Surrogate-model predictions

{"compound": "o-hafnia", "space_group": "Pca21", "system": "(Sn_Hf + Mo_Hf) complex", "method": "ML-estimated hybrid DFT (HSE06)", "association energy (> 0 is attractive) for (Mo_Hf–Sn_Hf)^{-1} formed from Mo_Hf^{-1} + Sn_Hf^{0} [eV]": 0.05}